Surrogate-model predictions

* monoclinic HfO2, Ba–K complex (Ba_Hf–K_i): ML-estimated hybrid DFT (HSE06) (remark: shallow levels aren't counted) (+/-) CTL below the CBM 4.3 eV